Neural-network predictions for real and hypothetical materials (not simulated directly)

Q: What does ML-r2SCAN+rVV10 shifted to the HSE06 gap give for RbAuSe6 in P-1?
A: The efficiency of an ideal solar cell 0.5 μm thick by direct absorption is 24.7 %.